Compound; Space group; Case; Theory; Remark; Result
Ra2SrSbN; I4, #79; -; ML-r2SCAN meta-GGA; -; electron effective mass 0.28 m_e
ReSi on α-Ga2O3(0001); -; -; ML-r2SCAN meta-GGA; -; interface energy -0.19 J/m²
Rb5FrF6; C2/m, #12; -; ML-r2SCAN meta-GGA; -; formation energy -2.85 eV/atom
Ag10AlHf6Ba4; P3, #143; -; ML-r²SCAN+rVV10; -; shear modulus 19.8 GPa
Mg4InGa3Ag18Ge3; C2; -; ML-HSE06 hybrid DFT; -; predicted band gap 0.00 eV
Sr5PbSe6; C2/m; (51-1) surface; ML-r²SCAN+rVV10; -; ionization potential 4.77 eV
NaMgF3(001)/AgYTe2(101); -; -; ML-r²SCAN+rVV10; this method failed a lab check; work of separation 0.66 J/m²
crystalline NbLuN2/HfO2 interface; -; -; ML-r2SCAN meta-GGA; a learned potential made the glass; unrelaxed work of separation 2.40 J/m²
PdSn on AlGaAs2(001); -; -; ML-r²SCAN with HSE06 band edges; this method failed a lab check; electron barrier 0.99 eV
Sc3Cu9Ir4; Pm-3m, #221; -; ML-r2SCAN meta-GGA; -; formation energy -0.31 eV/atom
ZnCu2La6(010) slab; Immm, #71; -; an ML model of the study of adsorption in HSE06+D4 (starting from r²SCAN's structures); -; adsorption energy of H by HSE06+D4 -1.08 eV
Zn4P6N12S; I-43m, #217; La-for-Zn substitution; ML-HSE06 hybrid DFT; further charges may be stable; transition level above valence band (+1/0) 4.82 eV